Surrogate-model predictions

## 4H-silicon carbide [P63mc, No. 186], C-on-Si antisite paired with Zr replacing Si (C_Si–Zr_Si)
ML-predicted HSE06 results
remark: shallow levels aren't counted
transition level above valence band (0/-1): 2.74 eV

## anatase titania [I41/amd, No. 141], Ti-on-O antisite paired with Ni at an interstitial site (Ti_O–Ni_i)
ML-estimated HSE06 results
remark: shallow levels aren't counted
transition level above valence band (+7/+6): 2 eV